Compound & Symmetry & Functional & Result \\
\hline
CuKO$_2$ & C2/m & ML-DFT (r2SCAN) & C11 64 GPa \\
Ag$_3$Ni$_2$ & P$\bar{3}$m1 & ML-DFT (r2SCAN) & C33 220 GPa \\
N$_7$P$_6$ & R$\bar{3}$ & ML-DFT-PBEsol & ρ 2.66 g/cm^3 \\
InAs/In$_{0.875}$Ga$_{0.125}$As$_{0.5}$P$_{0.5}$ interface, coherently strained to (110)-oriented ZnTe & - & ML-HSE06 + SOC & predicted bandgap of In$_{0.875}$Ga$_{0.125}$As$_{0.5}$P$_{0.5}$ 0.520 eV \\
InScTiZn & F$\bar{4}$3m & ML-DFT (r2SCAN) & bare Drude plasma energy 1.96 eV \\
C15H11ClF3NO2S & P21 & ML-DFT (r2SCAN) & r2SCAN E$_g$ w/o SOC 3.57 eV \\
Sr2Pd & Pnma & ML-DFT (r2SCAN) & compressional wave velocity 3.02 km s⁻¹ \\
CaSrSi & P21/m & ML-DFT (r2SCAN) & m$_e$* (DOS) 0.41 m0 \\